Machine-learning estimates, not calculations

crystal & method & remark & result \\
\hline
InS(100) [Pnnm] covered by VNi$_{3}$(101) [I4/mmm] & ML-predicted r2SCAN+rVV10 & this method failed a lab check: work of separation & work per unit area to separate the interface into two free surfaces 2.86 J/m2 \\
MoO$_{2}$(101) [P4$_{2}$/mnm] covered by Ag$_{2}$F(10$\bar{1}$0) [P$\bar{3}$m1] & ML-predicted r2SCAN+rVV10 & - & work per unit area to separate the interface into two free surfaces 1.73 J/m2 \\
R-3m CuInO2(11-20) on Fddd RuGa2(111) & ML-predicted r2SCAN+rVV10 & - & work per unit area to separate the interface into two free surfaces 2.13 J/m2 \\
TiO$_{2}$(101) [P4$_{2}$/mnm] covered by Na$_{2}$S(111) [Fm$\bar{3}$m] & ML-predicted r2SCAN+rVV10 & - & work per unit area to separate the interface into two free surfaces 0.42 J/m2 \\
Pm-3m HfIr3(111) on P63/mmc SrIn2P2(0001) & ML-predicted r2SCAN+rVV10 & this method failed a lab check: work of separation & work per unit area to separate the interface into two free surfaces 2.7 J/m2 \\
Ca$_{2}$Sn(001) [Pnma] covered by FeSn(20$\bar{2}$1) [P6/mmm] & ML-predicted r2SCAN+rVV10 & this method failed a lab check: work of separation & work per unit area to separate the interface into two free surfaces 1.42 J/m2 \\
Re(0001) [P6$_{3}$/mmc] covered by CuSe$_{2}$(001) [Pnnm] & ML-predicted r2SCAN+rVV10 & - & work per unit area to separate the interface into two free surfaces 3.17 J/m2 \\
YScO$_{3}$(001) [Pnma] covered by MoS$_{2}$(0001) [P6$_{3}$/mmc] & ML-predicted r2SCAN+rVV10 & - & work per unit area to separate the interface into two free surfaces 0.5 J/m2 \\
Cmcm ZrSi2(010) on Pa-3 SrN2O6(100) & ML-predicted r2SCAN+rVV10 & this method failed a lab check: work of separation & work per unit area to separate the interface into two free surfaces 2.94 J/m2 \\
Pt$_{3}$Sn(111) deposited on 4H-type SiC(10$\bar{1}$0) & ML-predicted r2SCAN+rVV10 & this method failed its lab check & reversible work per unit area to separate the interface into two free surfaces 3.42 J/m2 \\
Bi$_{2}$Te$_{2}$Se(0001) [R$\bar{3}$m] covered by Ni$_{3}$P(110) [I$\bar{4}$] & ML-predicted r2SCAN+rVV10 & this method failed a lab check: work of separation & work per unit area to separate the interface into two free surfaces 0.84 J/m2 \\
I4/mcm Nb5Si3(100) on Im-3m Nb(100) & ML-predicted r2SCAN+rVV10 & - & work per unit area to separate the interface into two free surfaces 4.27 J/m2 \\